Compound & Space group & Theory & Result \\
\hline
(100) cubic SnSi surface & #216 & ML-RPBE & DFT-RPBE adsorption energy E$_{ads}$ of N -0.18 eV \\
monoclinic Ba$_{4}$Ni$_{2}$RuC$_{5}$ & #5 & ML-DFT (r2SCAN) & formation enthalpy -0.11 eV/atom \\